Neural-network predictions for materials that may not exist (not simulated directly):

We ran ML-r²SCAN with HSE06 band edges on Rb_O in RbUO3I (P2_1/m) (under the most favorable growth conditions for the defect) (remark: further charges may be stable) and found that its formation energy with Fermi level in mid gap is 1.88 eV.
We ran an ML model of the study of a defect (r²SCAN, against HSE06's band edges, with one trapped carrier's self-interaction removed) on Rb_Sr in ordered Ba0.25Sr0.75O (Pm-3m) (remark: further charges may be stable) and found that its defect's formation energy in mid-gap, under the growth that favours it is -0.70 eV.
When F_O in SrY2O4 (Pnma) (under the most favorable growth conditions for the defect) is calculated with ML-r²SCAN with HSE06 band edges (remark: further charges may be stable), the formation energy with Fermi level in mid gap is -1.03 eV.
When N_O in Bi2WO6 (Aea2) is calculated with an ML model of the study of a defect (r²SCAN, against HSE06's band edges) (remark: further charges may be stable), the defect's formation energy in mid-gap, under the growth that favours it is 2.87 eV.
When As_i in Sn2GeSiTe4 (I-4) (under the most favorable growth conditions for the defect) is calculated with ML-r²SCAN+rVV10 with HSE06 band edges (remark: further charges may be stable), the formation energy with Fermi level in mid gap is 1.40 eV.
When Cl_S in Bi2O2(SO4) (C2/c) is calculated with an ML model of the study of a defect (r²SCAN, against HSE06's band edges, with one trapped carrier's self-interaction removed) (remark: further charges may be stable), the defect's formation energy in mid-gap, under the growth that favours it is 3.57 eV.
When a vanadium antisite on the lutetium site in LuVO4 (Cmcm) (under the most favorable growth conditions for the defect) is calculated with ML-r²SCAN with HSE06 band edges (remark: further charges may be stable), the formation energy with Fermi level in mid gap is 0.39 eV.
We ran ML-r²SCAN with HSE06 band edges on Ti_i in GeTi2O6 (C2/c) (under the most favorable growth conditions for the defect) (remark: further charges may be stable) and found that its formation energy with Fermi level in mid gap is -1.25 eV.
We ran ML-r²SCAN with HSE06 band edges on Cl_S in ordered ZnSe0.5S0.5 (P-4m2) (under the most favorable growth conditions for the defect) (remark: further charges may be stable) and found that its formation energy with Fermi level in mid gap is 0.15 eV.
When Sb_Ge in low-temperature Ru2Ge3 (under the most favorable growth conditions for the defect) is calculated with ML-r²SCAN with HSE06 band edges (remark: further charges may be stable), the formation energy with Fermi level in mid gap is 0.71 eV.
We ran ML-r²SCAN with HSE06 band edges on S on P's site in CdP2 (Pna21) (in the growth that favours it most) (remark: further charges may be stable) and found that its formation energy with Fermi level in mid gap is 1.42 eV.
When interstitial La in SrIn2O4 (P21/m) (in the growth that favours it most) is calculated with ML-r²SCAN with HSE06 band edges (remark: further charges may be stable), the formation energy with Fermi level in mid gap is 1.33 eV.
We ran an ML model of the study of a defect (r²SCAN, against HSE06's band edges) on O on S's site in Cu3TaS4 (P-43m) (remark: further charges may be stable) and found that its defect's formation energy in mid-gap, under the growth that favours it is 1.12 eV.
We ran ML-r²SCAN with HSE06 band edges on N_O in Li4P2O7 (C2/c) (under the most favorable growth conditions for the defect) (remark: further charges may be stable) and found that its formation energy with Fermi level in mid gap is 1.14 eV.
We ran ML-r²SCAN with HSE06 band edges on Ca_La in LaCuO2 (R-3m) (under the most favorable growth conditions for the defect) (remark: further charges may be stable) and found that its formation energy with Fermi level in mid gap is 0.09 eV.
When interstitial Cs in Cs5SnP3 (C2/m) (in the growth that favours it most) is calculated with ML-r²SCAN with HSE06 band edges (remark: further charges may be stable), the formation energy with Fermi level in mid gap is 0.92 eV.
We ran ML-r²SCAN with HSE06 band edges on V_Be in Zn3BeS4 (P-43m) (under the most favorable growth conditions for the defect) (remark: further charges may be stable) and found that its formation energy with Fermi level in mid gap is 0.58 eV.
We ran an ML model of the study of a defect (r²SCAN, against HSE06's band edges) on W_O in BiSbO4 (P3) (remark: further charges may be stable) and found that its defect's formation energy in mid-gap, under the growth that favours it is 5.91 eV.
When N_O in ordered W0.5Mo0.5O3 (Amm2) is calculated with an ML model of the study of a defect (r²SCAN, against HSE06's band edges) (remark: further charges may be stable), the defect's formation energy in mid-gap, under the growth that favours it is 3.56 eV.
We ran ML-r²SCAN with HSE06 band edges on Dy_Sc in ScYN2 (Pmc2_1) (under the most favorable growth conditions for the defect) (remark: further charges may be stable) and found that its formation energy with Fermi level in mid gap is 0.19 eV.
We ran ML-r²SCAN+rVV10 with HSE06 band edges on Au_Mg in ordered Mg0.5Cd0.5Te (P3m1) (under the most favorable growth conditions for the defect) (remark: further charges may be stable) and found that its formation energy with Fermi level in mid gap is 0.73 eV.
We ran ML-r²SCAN+rVV10 with HSE06 band edges on Mg vacancy in La2MgCdSe5 (Cmc21) (in the growth that favours it most) (remark: further charges may be stable) and found that its formation energy with Fermi level in mid gap is 0.81 eV.
We ran an ML model of the study of a defect (r²SCAN, against HSE06's band edges) on Fe on Ga's site in Mg2GaSbN4 (Pmn21) (remark: further charges may be stable) and found that its defect's formation energy in mid-gap, under the growth that favours it is 0.69 eV.
We ran ML-r²SCAN+rVV10 with HSE06 band edges on Br_S in TiS2 (P-3m1) (under the most favorable growth conditions for the defect) (remark: further charges may be stable) and found that its formation energy with Fermi level in mid gap is 0.29 eV.
When Zr_La in SrLaScO4 (Cmc2_1) (under the most favorable growth conditions for the defect) is calculated with ML-r²SCAN with HSE06 band edges (remark: further charges may be stable), the formation energy with Fermi level in mid gap is -0.30 eV.
When Re on Hg's site in HgCd3S4 (P-43m) is calculated with an ML model of the study of a defect (r²SCAN+rVV10, against HSE06's band edges) (remark: further charges may be stable), the defect's formation energy in mid-gap, under the growth that favours it is 1.62 eV.
When Cd_Au in AuLiCdSiTe4 (I-4) (under the most favorable growth conditions for the defect) is calculated with ML-r²SCAN+rVV10 with HSE06 band edges (remark: further charges may be stable), the formation energy with Fermi level in mid gap is 0.39 eV.
When Lu on Cu's site in Cu3VS4 (P-43m) (in the growth that favours it most) is calculated with ML-r²SCAN with HSE06 band edges (remark: further charges may be stable), the formation energy with Fermi level in mid gap is 2.77 eV.
When F vacancy in BaMnOF (Cmme) (in the growth that favours it most) is calculated with ML-r²SCAN with HSE06 band edges (remark: further charges may be stable), the formation energy with Fermi level in mid gap is 0.72 eV.
We ran ML-r²SCAN with HSE06 band edges on F_O in BaAl2O(BO3)2 (R32) (under the most favorable growth conditions for the defect) (remark: further charges may be stable) and found that its formation energy with Fermi level in mid gap is 0.69 eV.
When F_Te in BaAl2Te4 (Fddd) (under the most favorable growth conditions for the defect) is calculated with ML-r²SCAN+rVV10 with HSE06 band edges (remark: further charges may be stable), the formation energy with Fermi level in mid gap is 1.77 eV.
When Se_Sb in ordered Sb2Se1.5Te1.5 (Pmc2_1) (under the most favorable growth conditions for the defect) is calculated with ML-r²SCAN+rVV10 with HSE06 band edges (remark: further charges may be stable), the formation energy with Fermi level in mid gap is 0.94 eV.